ML-r²SCAN gives Sc4IrNi5 [P4/mmm] a reflectance (633 nm) of 49.8 %. ML-r2SCAN+rVV10 gives Ba4Ca2ZrTiSe8 [P1] a reflectance (633 nm) of 15.2 %. ML-r²SCAN predicts that Be6Al2VFeCo2C2 [Pmm2] has a reflectance (633 nm) of 51.9 %. ML-r²SCAN predicts that ZrTa5C2 [Pm] has a reflectance (633 nm) of 51.4 %. ML-r²SCAN gives VTeRu2 [Fm-3m] a reflectance (633 nm) of 58.5 %. ML-r²SCAN gives FeVC [P3m1] a reflectance (633 nm) of 55.9 %. ML-r²SCAN gives Ba2ZnIr [Amm2] a reflectance (633 nm) of 47.5 %. ML-r²SCAN predicts that ErAuSe [Pnma] has a reflectance (633 nm) of 41.1 %. ML-r²SCAN predicts that Ba12SrIr2PbAu5 [Pmm2] has a reflectance (633 nm) of 47.5 %. ML-r²SCAN predicts that Ba3Cu [Pnma] has a reflectance (633 nm) of 60.7 %. ML-r²SCAN gives U5Al9Zn6Co6Cu4 [P6/mmm] a reflectance (633 nm) of 57.5 %. ML-r²SCAN predicts that La2SeZn [P-3m1] has a reflectance (633 nm) of 55.5 %. ML-r²SCAN gives HfTiCoPt [F-43m] a reflectance (633 nm) of 46.6 %. ML-r²SCAN gives Ir2O [Pbcn] a reflectance (633 nm) of 60.1 %. ML-r²SCAN predicts that ZrAl4 [Fm-3m] has a reflectance (633 nm) of 56.5 %. ML-r²SCAN gives LaAg6Ni6 [Immm] a reflectance (633 nm) of 59.9 %. ML-r²SCAN gives AgMg2 [C2/m] a reflectance (633 nm) of 76.3 %. ML-r²SCAN gives TaAl2Ru [P4/mmm] a reflectance (633 nm) of 50.1 %. ML-r²SCAN predicts that Ni12GaSe3 [P4/mmm] has a reflectance (633 nm) of 66.8 %. ML-r²SCAN predicts that Ni24GeSb6N [P4/mmm] has a reflectance (633 nm) of 63.2 %. ML-r²SCAN gives Mn3Pd2Au3 [P-62m] a reflectance (633 nm) of 54.2 %. ML-r²SCAN gives AlPd3 [R-3m] a reflectance (633 nm) of 61.0 %. ML-r²SCAN gives Ti2Al10In5Ga4Cu2 [P4/mmm] a reflectance (633 nm) of 72.7 %. ML-r2SCAN+rVV10 predicts that Sn3S [Pmmn] has a reflectance (633 nm) of 61.7 %.